Estimates, from a fitted model

# ML-estimated mean atomic volume [Å³]
YbO4 is 12.71
LiAu2 is 17.05
CeGeGaO5 is 13.10
PdBr3 is 27.7
Cl6LiRb2Ti (C2/m, #12) is 25.7
RbB10H13N is 10.29
Na2BiPMoO8 is 13.89
CeSeBr is 28.6
Cu2Se2Cl2S5 is 22.6
Na2PtF4 is 13.72
Mg2AsI is 27.4
Na2H14Mo2C6Br2O9 (C2/c, #15) is 11.60
LaSrZrCrO6 is 12.76
SeI2O6 is 16.16
Eu3(SiAs2)2 (C2/c, #15) is 25.3
AlIn3SiTe3S is 28.7
Li2C0.6Ti5.4O13 is 11.68
Na2Mn2Te3O9 is 15.29
Sb2Te2SeO10 is 14.52
TlMn2As2O7 is 14.28
GdS0.25O0.75F (P4/nmm, #129) is 14.68
Ce0.1Gd4.9Mg5Fe4Si6Ru12 is 16.41
Ca2Sn2Bi2O9 is 14.18
Tl6Mo10O33 is 15.90
KAg3PbO4 is 16.56
CeCuSeO is 17.61
BaMn2 is 25.4
PtSnY is 21.3
Ho3Fe19Sn10 is 16.06
Zn2OsO4 is 11.24
Cs2AsPO6 is 19.09
Rb6Ge9Ga2Co2O26 (Aea2, #41) is 15.40